# Neural-network predictions (not first-principles results)

According to ML-r2SCAN, LaMn2O2Sb2Sr [P4mm, no. 99] has an effective mass of holes in the a–b plane of 0.44 m_0.

At the ML-r²SCAN+rVV10 level, BrFW [P4/nmm, no. 129] shows an effective mass of holes in the a–b plane of 2.25 m_0.

At the ML-r2SCAN level, As8GaO32Sc7 [I-42m, no. 121] shows an effective mass of holes in the a–b plane of 5.3 m_0.

According to ML-r2SCAN, Bi2Cd2LaPuSe2 [P4mm, no. 99] has an effective mass of holes in the a–b plane of 0.68 m_0.

At the ML-r2SCAN level, T′-phase CuEu2O4 shows an effective mass of holes in the a–b plane of 1.01 m_0.

At the ML-r2SCAN level, AlPb4S13Sb3 [R3m, no. 160] shows an effective mass of holes in the a–b plane of 1.51 m_0.

According to ML-r2SCAN, Ba2MgSi2O7 [P-421m] has an effective mass of holes in the a–b plane of 7.9 m_0.

At the ML-r2SCAN level, RbAgIrF6 [P-31c] shows an effective mass of holes in the a–b plane of 13.6 m_0.

At the ML-r²SCAN+rVV10 level, Fr2In2CoBr10 [R-3m] shows an effective mass of holes in the a–b plane of 2.85 m_0.

At the ML-r2SCAN level, BaCoF2GeO3 [P63/m, no. 176] shows an effective mass of holes in the a–b plane of 19.0 m_0.

According to ML-r²SCAN+U, KBaInF6 [P3m1] has an effective mass of holes in the a–b plane of 9.5 m_0.

According to ML-r2SCAN, CdO2Sn [P3m1, no. 156] has an effective mass of holes in the a–b plane of 1.42 m_0.

At the ML-r2SCAN level, Cs3Ga2H10P [R3m, no. 160] shows an effective mass of holes in the a–b plane of 5.6 m_0.

At the ML-r2SCAN level, Bi2Zr3(PO4)6 [R3] shows an effective mass of holes in the a–b plane of 12.7 m_0.

At the ML-r2SCAN level, Be3Al2Sn2SiO12 [I41/acd] shows an effective mass of holes in the a–b plane of 6.4 m_0.